To the reader: each result here is what a machine-learned model estimates the named functional would give, not a calculation or measurement. Some random noise has been added.

Result for one Na atom in an interstitial position at an interface site in the Sr5Ge3/Si(110) stack (remark: an idealized interface), ML-estimated r2SCAN level, best-site segregation energy: about -1.2 eV.
Here the interface segregation energy (referenced to the dopant inside the semiconductor, negative if the best interface site attracts it) for a single Ge atom replacing Si at the plane of contact between Pd3B and Si(001) (remark: an idealized interface) is given by ML-estimated r2SCAN as -0.2 eV.
The table lists the ML-estimated r2SCAN segregation energy (final minus initial energy as the dopant leaves the semiconductor interior for the best interface site) for Mg occupying one Si site at the plane of contact between Ca and Si(111) (remark: an idealized interface) as -1.03 eV.
Question: For MoSi2 on Ge(001) with an extra Ru atom between lattice sites at the interface (remark: an idealized interface), what is the segregation energy in ML-estimated r2SCAN? Answer: -3.8 eV.
In this work, the best-site segregation energy (interface minus semiconductor interior) for the Ir2Si/Ge(110) interface with an interstitial Ru atom (remark: an idealized interface) at the ML-estimated r2SCAN level is about -3.49 eV.
According to ML-estimated r2SCAN, the dopant segregation energy (best interface site relative to the semiconductor interior, negative if the interface is preferred) for S on the Si sublattice at the interface of Ni2Si on SiGe(001) (remark: an idealized interface) equals -1.9 eV.
Within the ML-estimated r2SCAN approximation, the minimum segregation energy (interface minus semiconductor interior, at the most favourable site) for the In-on-Si substitution located at the Si(001)/LaCu2 boundary (remark: an idealized interface) takes the value -1.76 eV.
ML-estimated r2SCAN segregation energy (final minus initial energy as the dopant leaves the semiconductor interior for the best interface site) for a single Ge atom replacing Si sitting between the ZrNi3 film and the Si(001) surface (remark: an idealized interface): -0.1 eV.
For one Se atom in place of a host Si atom at the buried interface of Rh2Sn-covered Si(111) (remark: an idealized interface), the segregation energy (dopant energy at the best interface site minus that inside the semiconductor) at the ML-estimated r2SCAN level of theory is -1.30 eV.
The short answer is that the ML-estimated r2SCAN interface segregation energy (referenced to the dopant inside the semiconductor, negative if the best interface site attracts it) for substitutional S on the Si site placed at the IrGe-on-Si(111) interface (remark: an idealized interface) is about -1.1 eV.
For F at an interstitial site at an interface site in the ScNi2/Ge(110) stack (remark: an idealized interface), ML-estimated r2SCAN gives the energy of segregation (dopant at the optimal interface site minus dopant in the semiconductor) as -1.83 eV.
In the ML-estimated r2SCAN description of Ga substituting for Ge at the buried interface of Yb3Ge5-covered Ge(111) (remark: an idealized interface), the bulk-to-interface transfer energy (dopant energy at the best interface site minus that in the semiconductor) is about 0.02 eV.
At the ML-estimated r2SCAN level, the segregation energy per atom (most stable interface position minus a position inside the semiconductor) for one S atom in place of a host Si atom at the interface that SiGe(110) forms with HfN (remark: an idealized interface) is -2.73 eV.
When Mo at an interstitial site at the SiGe(001) face beneath a layer of Sr5Si3 (remark: an idealized interface) is treated with ML-estimated r2SCAN, the segregation energy per dopant atom is -1.11 eV.
ML-estimated r2SCAN puts the dopant segregation energy (best interface site relative to the semiconductor interior, negative if the interface is preferred) for N at an interstitial site at the junction of Au and Si(110) (remark: an idealized interface) at -1.65 eV.
For the interfacial dopant segregation energy of Si at a site normally held by Ge at the junction of Hf and Ge(110) (remark: an idealized interface), ML-estimated r2SCAN yields -0.1 eV.
Estimated bulk-to-interface transfer energy (dopant energy at the best interface site minus that in the semiconductor) for a single Al atom replacing Si at an interface site in the Y/Si(110) stack (remark: an idealized interface) (ML-estimated r2SCAN): -0.8 eV.
